Surrogate-model predictions

Calculations on F-43m AlP(110) on Fm-3m PbS(100) with surrogate r²SCAN+rVV10 yield an ideal work of separation (W_sep) of 0.8 J/m^2. With surrogate r²SCAN+rVV10, we obtain for TiNb3O6(10-11) (R-3) covered by GaP(110) (F-43m) an ideal work of separation (W_sep) of 0.9 J/m^2. With surrogate r²SCAN+rVV10, we obtain for TaRu(101) (P4/mmm) covered by Y2BiO2(103) (I4/mmm) an ideal work of separation (W_sep) of 2.5 J/m^2. With surrogate r²SCAN+rVV10, we obtain for Pa-3 PdAs2(111) on P-3m1 MgI2(0001) (remark: this method failed a lab check: work of separation) an ideal work of separation (W_sep) of 0.3 J/m^2. Calculations on AuSn(10-10) (P63/mmc) covered by NbAs2(10-1) (C2/m) with surrogate r²SCAN+rVV10 yield an ideal work of separation (W_sep) of 1.3 J/m^2. With surrogate r²SCAN+rVV10, we obtain for Na2Se(110) (Fm-3m) covered by Pt(110) (Fm-3m) (remark: this method failed a lab check: work of separation) an ideal work of separation (W_sep) of 1.6 J/m^2. Calculations on LaCd(100) (Pm-3m) covered by NbRh3(100) (Pm-3m) with surrogate r²SCAN+rVV10 yield an ideal work of separation (W_sep) of 4.1 J/m^2. With surrogate r²SCAN+rVV10, we obtain for Cu3Sn(100) (Pmmn) covered by Zr9S2(101) (I41/amd) an ideal work of separation (W_sep) of 3 J/m^2. With surrogate r²SCAN+rVV10, we obtain for AlF3(01-12) (R-3c) covered by AuZn(110) (Pm-3m) (remark: this method failed a lab check: work of separation) an ideal work of separation (W_sep) of 0.4 J/m^2. With surrogate r²SCAN+rVV10, we obtain for In(101) deposited on TaSi2(10−11) (remark: this method has passed no lab check, and failed one on pairs that react) a separation work of 1.7 J/m^2. Calculations on LuPd(110) (Pm-3m) covered by Nb2Se(100) (C2/m) with surrogate r²SCAN+rVV10 yield an ideal work of separation (W_sep) of 2.2 J/m^2. With surrogate r²SCAN+rVV10, we obtain for Ca3BN3(110) (P4/mmm) covered by SrCaSn(001) (Pnma) an ideal work of separation (W_sep) of 1.2 J/m^2. Calculations on AgI(100) (F-43m) covered by TaN(100) (Fm-3m) with surrogate r²SCAN+rVV10 (remark: this method failed a lab check: work of separation) yield an ideal work of separation (W_sep) of 0.6 J/m^2. Calculations on ZrSiS(001) (P4/nmm) covered by YB4(001) (P4/mbm) with surrogate r²SCAN+rVV10 yield an ideal work of separation (W_sep) of 1.7 J/m^2. Calculations on Cu2ZnGeS4(001) (I-42m) covered by BaSb2O6(10-12) (P-31m) with surrogate r²SCAN+rVV10 yield an ideal work of separation (W_sep) of 0.9 J/m^2. With surrogate r²SCAN+rVV10, we obtain for Fm-3m TiN(100) on C2/c Cu6Sn5(001) an ideal work of separation (W_sep) of 1.2 J/m^2.